Neural-network predictions (not first-principles results)

| crystal | space group | case | method | remark | result |
|---|---|---|---|---|---|
| MgZnO (Mg content 6.25%)/GaN interface (substrate: Al0.3125Ga0.6875N(0001)) | - | - | ML-HSE06+SOC | this method failed a lab check | hole barrier from Mg0.0625Zn0.9375O into GaN 0.06 eV |
| amorphous Si53P21La18Nb8 | - | - | ML-DFT (r2SCAN) | a learned potential made the glass; the modulus is about 15% above a fully relaxed glass's | Young's modulus (Y) 82 GPa |
| orthorhombic FeSSi | Pnma, orthorhombic | neutral Si monovacancy, Si-rich | ML-DFT (r2SCAN) | - | energy of formation 2.26 eV |
| Ba6LaBi3S12 | C2/m | - | ML-r2SCAN+rVV10 | - | effective mass of holes 1.61 m₀ |
| monolayer phosphorene on CoSi2(111) | - | - | ML-r2SCAN+rVV10 with HSE06 band edges | this method failed a lab check | n-type barrier height 0.56 eV |
| Ru(0001) on VSi-ended V3Si(001) (A15 structure) | - | - | ML-r2SCAN+rVV10 | this method failed a lab check | work of separation (WoS) 5.15 J/m2 |
| amorphous Ti60Ge40 oxide | - | - | ML-DFT (r2SCAN) | a learned potential made the glass | static dielectric constant ε0 15.6 |
| tetragonal aluminum | I4/mmm, tetragonal | S at infinite dilution | ML-DFT (r2SCAN) | - | heat of solution with respect to the pure elemental solute 0.67 eV |
| (110) orthorhombic ScGaGe surface | Cmcm, orthorhombic | - | ML-DFT (r2SCAN) | - | work function Φ 4.13 eV |
| monoclinic Ba2ZnSi2O7 | C2/c, monoclinic | Tb at the Zn position | ML-r2SCAN with HSE06 band edges | further charges may be stable; 4f levels left out | (0/-) acceptor level above the valence band 5.37 eV |
| amorphous Te48Ge31Si21 | - | - | ML-r2SCAN with HSE06's shift | a learned potential made the glass; this method failed a lab check | estimated Tauc optical gap 0.67 eV |
| amorphous Si0.83Ba0.09Al0.08O0.86N0.67 | - | - | ML-r2SCAN+rVV10 | a learned potential made the glass | mass density ρm 3.04 g/cm³ |
| tetragonal Ni2Sc | P4/mmm, tetragonal | - | ML-DFT (r2SCAN) | - | formation energy per atom -0.41 eV/atom |
| La4Mn3MgSi4B12 | C222 | (111) surface | ML-DFT (r2SCAN) | - | surface energy 1.54 J/m2 |
| hexagonal titanium | P63/mmc, hexagonal | Al at infinite dilution | ML-DFT (r2SCAN) | - | heat of solution with respect to the pure elemental solute -1.01 eV |
| BaSnO3/YInO3 interface (substrate: BaSnO3(001)) | - | - | an ML model of a dielectric-dependent hybrid+SOC | this method failed a lab check | electron barrier from BaSnO3 into YInO3 2.06 eV |
| Pb(111) on a ZnO(11−20) substrate | - | - | ML-r2SCAN+rVV10 | this method failed a lab check | work of separation (WoS) 0.71 J/m2 |
| hexagonal Li2Sr2AsP | P-6m2, hexagonal | - | ML-DFT (r2SCAN) | - | shear modulus G 35.0 GPa |
| Al0.375Ga0.625As/MgS0.75Te0.25 on GaAs(001) | - | - | ML-HSE06+SOC | this method failed a lab check | hole barrier from Al0.375Ga0.625As into MgS0.75Te0.25 1.03 eV |
| rhombohedral MoReB4 | R-3m, rhombohedral | - | ML-DFT (r2SCAN) | - | formation energy per atom -0.39 eV/atom |
| tetragonal AlGaAs2(100) [zincblende (110)]/tetragonal BaSrTi2O6(110) [perovskite (100)] | - | - | ML-r2SCAN+rVV10 | this method failed a lab check | work of interfacial separation 1.10 J/m2 |
| monoclinic Ti8Mo2Mn | C2/m, monoclinic | - | ML-DFT (r2SCAN) | - | formation energy per atom -0.02 eV/atom |
| amorphous Pb37Cu23Al22Ga18 oxide | - | - | ML-r2SCAN with HSE06's shift | a learned potential made the glass; this method failed a lab check | estimated Tauc optical gap 3.11 eV |
| orthorhombic MnAu3 | Pmmn, orthorhombic | - | ML-DFT (r2SCAN) | without LO-TO splitting | highest-frequency Γ mode without LO–TO splitting 172 1/cm |
| orthorhombic Nb4InGa4 | Immm, orthorhombic | - | ML-DFT (r2SCAN) | - | formation energy per atom -0.27 eV/atom |
| rhombohedral CdCl2(0001) covered by trigonal Ag2BaS2(0001) | - | - | ML-r2SCAN+rVV10 with HSE06 band edges | - | hole barrier from Ag2BaS2 into CdCl2 3.77 eV |
| (100) cubic PrMgNi4 surface | F-43m, cubic | - | ML-DFT (r2SCAN) | - | work function Φ 3.83 eV |
| amorphous La2O3-Al2O3 (46 mol% Al2O3, balance La2O3) | - | - | ML-r2SCAN with HSE06's shift | a learned potential made the glass; this method failed a lab check | estimated Tauc optical gap 5.56 eV |
| MgSn(BO3)2 | R-3 | - | ML-r2SCAN, quasi-harmonic to first order | - | mean linear thermal expansion coefficient at 300 K from r2SCAN 6.3 10⁻⁶/K |
| monoclinic MgOH·H2O | C2/m, monoclinic | - | ML-r2SCAN and r2SCAN+rVV10 | - | static εr 5.56 |
| rhombohedral GaRbO2 | R-3m, rhombohedral | neutral O monovacancy, O-rich | ML-DFT (r2SCAN) | - | energy of formation 4.92 eV |
| tetragonal MgScBeAl5S11 | P4122, tetragonal | - | ML-hybrid DFT (HSE06) | - | estimated Eg 2.77 eV |